Machine-learning estimates, not calculations

Task: estimate the ML-r²SCAN+rVV10 result for Si3Ge (210) [P-4m2] [diamond structure (310)] with a Pt2Si (100) [I4/mmm] overlayer (remark: this method failed a lab check: work of separation).
Answer: work of separation 2.54 J/m²

Task: estimate the ML-r²SCAN+rVV10 result for CsBr (110) [Pm-3m] with a CuGaTe2 (110) [I-42d] overlayer.
Answer: work of separation 0.24 J/m²

Task: estimate the ML-r²SCAN+rVV10 result for Th2N2Te (101) [I4/mmm] with an YPO4 (100) [I41/amd] overlayer.
Answer: work of separation 0.8 J/m²

Q: What does ML-r²SCAN+rVV10 give for ZrTe3 (001) [P21/m] with a LaMg3 (100) [Fm-3m] overlayer?
A: The work of separation is 1.6 J/m².

Q: What does ML-r²SCAN+rVV10 give for 4H SiC (11-20) with a NiSi (001) [Pnma] overlayer (remark: this method failed a lab check: work of separation)?
A: The work of separation is 2.88 J/m².

Q: What does ML-r²SCAN+rVV10 give for TlBiTe2 (10-14) [R-3m] with a BeO (11-20) [P63mc] overlayer?
A: The work of separation is 0.37 J/m².

Task: estimate the ML-r²SCAN+rVV10 result for BaTe2 (101) [I4/mcm] with a GaAs (100) [F-43m] overlayer.
Answer: work of separation 0.92 J/m²

Task: estimate the ML-r²SCAN+rVV10 result for Cmcm CrB(111) on P4/nmm BiOI(001) (remark: this method failed a lab check: work of separation).
Answer: work of separation 0.45 J/m²

Task: estimate the ML-r²SCAN+rVV10 result for Pnma Ir3Si4(100) on Fd-3m SrPd2(100).
Answer: work of separation 3.24 J/m²

Task: estimate the ML-r²SCAN+rVV10 result for Fm-3m Ar(110) on I-42d CuInSe2(101).
Answer: work of separation 0.16 J/m²

Q: What does ML-r²SCAN+rVV10 give for Li3NbO4 (110) [I-43m] with an YPt3 (110) [Pm-3m] overlayer (remark: this method failed a lab check: work of separation)?
A: The work of separation is 1.26 J/m².

Q: What does ML-r²SCAN+rVV10 give for MgSiAs2 (100) [I-42d] with an AlSb (110) [F-43m] overlayer?
A: The work of separation is 1.07 J/m².

Q: What does ML-r²SCAN+rVV10 give for Fm-3m Ir2P(100) on Pm-3m RbGeI3(100) (remark: this method failed a lab check: work of separation)?
A: The work of separation is 1.5 J/m².

Q: What does ML-r²SCAN+rVV10 give for Be2C (111) [Fm-3m] with a Te2O5 (100) [P21] overlayer?
A: The work of separation is 1.93 J/m².

Task: estimate the ML-r²SCAN+rVV10 result for LaFeO3 (100) [Pnma] with a CaGeN2 (001) [I-42d] overlayer.
Answer: work of separation 1.68 J/m²

Q: What does ML-r²SCAN+rVV10 give for Ni2B (101) [I4/mcm] with a NbP (101) [I41md] overlayer?
A: The work of separation is 3.76 J/m².